Rough figures, taken from calculations and perturbed at random.

If you need the solute-vacancy binding energy (positive if they attract) for Nb migration by the vacancy mechanism in Ag (Fm-3m, fcc, on Ag's site, paired with a vacancy of Ag), approximate DFT (r2SCAN) gives about 0.1 eV.
Q: What is the approximate DFT (r2SCAN) solute-vacancy binding energy (positive if they attract) for the tin–vacancy pair moving on the iridium sublattice in Ir? A: 0.44 eV.
With approximate DFT (r2SCAN), the solute-vacancy binding energy (positive if they attract) for Pd migration by the vacancy mechanism in Ru (P63/mmc, hcp, on Ru's site, paired with a vacancy of Ru) is 0.28 eV.
For the solute-vacancy binding energy (positive if they attract) for the aluminum–vacancy pair moving on the gold sublattice in Au, the approximate DFT (r2SCAN) value is 0.0 eV.
Going by approximate DFT (r2SCAN), the solute-vacancy binding energy (positive if they attract) for Zn migration by the vacancy mechanism in Pt (Fm-3m, fcc, on Pt's site, paired with a vacancy of Pt) should be -0.04 eV.
At the approximate DFT (r2SCAN) level, the solute-vacancy binding energy (positive if they attract) for the titanium–vacancy pair moving on the molybdenum sublattice in Mo is about -0.11 eV.
The entry for the tantalum–vacancy pair moving on the ruthenium sublattice in Ru records the approximate DFT (r2SCAN) solute-vacancy binding energy (positive if they attract) as about 0.2 eV.
For the zinc–vacancy pair moving on the tungsten sublattice in W, the solute-vacancy binding energy (positive if they attract) expected from approximate DFT (r2SCAN) is 0.25 eV.
With approximate DFT (r2SCAN), the solute-vacancy binding energy (positive if they attract) for the palladium–vacancy pair moving on the iridium sublattice in Ir is 0.0 eV.
In this work, the solute-vacancy binding energy (positive if they attract) for the magnesium–vacancy pair moving on the tantalum sublattice in bcc Ta (Im-3m) at the approximate DFT (r2SCAN) level is about 0.14 eV.
We report the approximate DFT (r2SCAN) solute-vacancy binding energy (positive if they attract) for Mo migration by the vacancy mechanism in Ru (P63/mmc, hcp, on Ru's site, paired with a vacancy of Ru) as 0.03 eV.
